Rough figures, taken from calculations and perturbed at random

Calculations on a defect pair of sulfur on the oxygen site and magnesium on the hafnium site in monoclinic hafnia with approximate HSE06 yield a binding energy (positive if they attract) (between neutral defects) of 3.73 eV. With approximate r2SCAN, we obtain for migration of the nitrogen interstitial in ordered ferroelectric Hf0.5Zr0.5O2 (q = +3) a migration barrier (along [1 -1 0]) of 1.15 eV. With approximate HSE06, we obtain for a defect pair of oxygen on the nitrogen site and carbon on the silicon site in β-silicon nitride (remark: C_Si–O_N(-7) can rearrange into a lower defect; the host may rearrange around C_Si–O_N(-7); C_Si–O_N(-7) may not be converged; some electrons of C_Si–O_N(-7) may be the host's own; C_Si(-4) can rearrange into a lower defect; some electrons of C_Si(-4) may be the host's own; C_Si(-4) may not be converged; the host may rearrange around O_N(-3); some electrons of O_N(-3) may be the host's own) a binding energy (positive if they attract) (C_Si(-4) + O_N(-3) → C_Si–O_N(-7)) of 0.18 eV. Calculations on Fe migration by the interstitial mechanism in GeO2 in P42/mnm (rutile, charge +2) with approximate r2SCAN (remark: At the highest saddle the closed shell isn't the lowest electronic state; If the spin changes on the way, to 4 unpaired electrons, the barrier in r2SCAN could be as low as 0.62 eV; If the spin changes on the way, to 2 unpaired electrons, the barrier in r2SCAN in the smaller cell could be as low as 1.18 eV) yield a migration barrier (along [0 0 1]) of 2.46 eV. Calculations on a defect pair of phosphorus on the carbon site and chlorine on the carbon site in 4H-silicon carbide with approximate HSE06 yield a transition level below conduction band (+2/+1) of 0.97 eV. Calculations on a defect pair of an oxygen interstitial and arsenic on the silicon site in alpha-quartz silica with approximate HSE06 (remark: the host may rearrange around As_Si–O_i(-3); As_Si–O_i(-3) may not be converged) yield a transition level above valence band (-1/-3) of 7.15 eV. With approximate HSE06, we obtain for B on Mg's site next to F on O's site in MgO in Fm-3m (remark: B_Mg–F_O can rearrange into a lower defect) a binding energy (positive if they attract) (between neutral defects) of 2.32 eV. Calculations on a defect pair of nitrogen on the oxygen site and nitrogen on the oxygen site in wurtzite zinc oxide in P6_3mc, no. 186 with approximate HSE06 yield a transition level above valence band (+2/-1) of 1.65 eV. With approximate HSE06, we obtain for a defect pair of a carbon interstitial and a substitutional aluminum impurity in carbon in Fd-3m, no. 227 a binding energy (positive if they attract) (Al_C(-1) + C_i(0) → Al_C–C_i(-1)) of 0.82 eV. With approximate HSE06, we obtain for a defect pair of silicon on the yttrium site and silicon on the yttrium site in cubic yttria (remark: the host may rearrange around Si_Y–Si_Y(0); the host may rearrange around Si_Y–Si_Y(-2)) a transition level above valence band (0/-2) of 4.56 eV. With approximate HSE06, we obtain for Si migration by the interstitial mechanism in MoS2 in P63/mmc (bulk 2H, charge +2) a migration barrier (within the (0 0 1) plane) of 0.87 eV. With approximate HSE06, we obtain for migration of the ruthenium interstitial in zinc-blende indium phosphide (q = 0, unpaired electrons: 2) a migration barrier (in all three dimensions) of 0.15 eV. Calculations on a defect pair of yttrium on the titanium site and yttrium on the titanium site in anatase titanium dioxide in I4_1/amd, no. 141 with approximate HSE06 (remark: the host may rearrange around Y_Ti–Y_Ti(+2); the host may rearrange around Y_Ti(+1)) yield a binding energy (positive if they attract) (Y_Ti(+1) + Y_Ti(+1) → Y_Ti–Y_Ti(+2)) of -0.41 eV. Calculations on a defect pair of zinc on the gallium site and magnesium on the gallium site in zinc-blende gallium phosphide with approximate HSE06 yield a binding energy (positive if they attract) (Mg_Ga(-1) + Zn_Ga(-1) + h⁺ → Mg_Ga–Zn_Ga(-1)) of 0.31 eV. Calculations on a defect pair of an oxygen interstitial and aluminum on the gallium site in IGZO in P2/m, no. 10 (an ordered alloy) with approximate HSE06 yield a binding energy (positive if they attract) (Al_Ga(0) + O_i(0) → Al_Ga–O_i(0)) of 0.07 eV. With approximate HSE06, we obtain for the germanium–vacancy pair in diamond cubic silicon a transition level above valence band (+2/+1) of -0.08 eV. With approximate HSE06, we obtain for a defect pair of molybdenum on the indium site and germanium on the indium site in bixbyite indium(III) oxide a binding energy (positive if they attract) (between neutral defects) of -1.41 eV. With approximate HSE06, we obtain for diffusion of oxygen-site sulfur via oxygen vacancies in rutile tin dioxide (q = +2) a migration barrier (along [0 0 1]) of 2.24 eV. With approximate HSE06, we obtain for a defect pair of the nitrogen vacancy and magnesium on the aluminum site in wurtzite aluminum nitride in P6_3mc, no. 186 a transition level above valence band (+2/+1) of 1.04 eV. Calculations on an oxygen divacancy in zircon-type hafnium silicate with approximate HSE06 yield a transition level above valence band (+2/+1) of 3.45 eV. With approximate HSE06, we obtain for Hf on La's site next to Sr on La's site in hexagonal La2O3 in P-3m1 a transition level above valence band (0/-1) of 4.31 eV. Calculations on a defect pair of fluorine on the oxygen site and carbon on the oxygen site in baddeleyite (zirconium dioxide) with approximate HSE06 (remark: C_O–F_O(+7) may not be converged; C_O(+6) may not be converged) yield a binding energy (positive if they attract) (Fermi level at the host's own trapped hole's level) of -0.55 eV. With approximate r2SCAN, we obtain for diffusion of cobalt-site germanium via cobalt vacancies in fluorite-type cobalt disilicide (remark: In r2SCAN the search met a form with two or more host atoms on other elements' sites, 1.7 eV under the path's top) a migration barrier (in all three dimensions) of 2.73 eV. With approximate HSE06, we obtain for Se migration by the vacancy mechanism in Ge in Fd-3m (diamond-cubic, on Ge's site, paired with a vacancy of Ge, charge -2) a migration barrier (in all three dimensions) of 1.31 eV.